Surrogate-model predictions

* wurtzite GaN in P63mc, Be_i-Fe_i complex: surrogate HSE06 fixed-charge binding energy (q = +3) -0.73 eV
* β-Ga2O3, interstitial Cr atom as a nearest neighbour of an extra Mn atom between lattice sites: estimated HSE06 energy released by the reaction Cr_i(0) + Mn_i(0) → Cr_i–Mn_i(0) 0.61 eV
* zinc-blende CdTe, Ta atom occupying a Cd site paired with a N interstitial: ML-HSE06 binding energy (positive if they attract) (Ta_Cd(+1) + N_i(-1) → Ta_Cd–N_i(0)) 0.77 eV
* bulk 2H-MoS2, Ge on Mo's site next to interstitial H: ML-estimated HSE06 defect-pair binding energy for Ge_Mo(-1) + H_i(+1) → Ge_Mo–H_i(0) 0.89 eV
* hexagonal La2O3 in P-3m1, extra, interstitial fluorine atom beside a molybdenum atom occupying a lanthanum site: estimated HSE06 equilibrium binding energy at mid-gap 0.42 eV
* B3 AlAs, Mg on Al's site next to O on As's site: ML-predicted HSE06 binding energy (positive if they attract) (Fermi level at the conduction band's bottom) 0.57 eV
* crystalline InGaZnO4, with Ga and Zn ordered in rows, Sb_Zn-Zr_Zn complex: ML-HSE06 pair binding energy for a Fermi level at the conduction band's bottom -0.19 eV
* diamond, O on C's site next to interstitial Ni: surrogate HSE06 energy lowering upon pairing, O_C(+1) + Ni_i(+1) → O_C–Ni_i(+2) 0.5 eV
* rutile GeO2, nearest-neighbour pair of substitutional N on the O site and one Ni atom in place of a host Ge atom: ML-HSE06 association energy for N_O(0) + Ni_Ge(0) → N_O–Ni_Ge(0) 0.73 eV
* anatase TiO2 in I41/amd, Ga at a site normally held by O paired with the P-on-Ti substitution at nearest-neighbour distance: estimated HSE06 binding energy of the complex formed via Ga_O(+1) + P_Ti(+1) → Ga_O–P_Ti(+2) 1.17 eV
* zinc-blende InP, N_P-Li_i complex: ML-HSE06 binding energy of the complex formed via N_P(0) + Li_i(+1) → N_P–Li_i(+1) 0 eV
* 3C-SiC, N on C's site next to interstitial Cu: ML-predicted HSE06 binding energy (positive if they attract) (Fermi level at the valence band's top) -0.47 eV
* baddeleyite-type HfO2, one I atom in place of a host O atom directly beside one K atom in an interstitial position: ML-HSE06 binding energy (positive if they attract) (Fermi level at the conduction band's bottom) 0.48 eV
* bixbyite In2O3, substitutional calcium on the indium sublattice beside carbon substituting for oxygen: estimated HSE06 binding energy with pair and constituents neutral 3.17 eV
* diamond cubic Si, nearest-neighbour configuration of P on the Si sublattice and substitutional C on the Si site: ML-predicted HSE06 binding energy with pair and constituents neutral -0.09 eV
* tetragonal SrTiO3, germanium on the titanium site beside germanium substituting for strontium: surrogate HSE06 binding energy in the neutral charge state -0.01 eV